| Compound | Theory | K0 [GPa] |
|---|---|---|
| olivine-type Mg2S4Sn | ML-r²SCAN | 53 |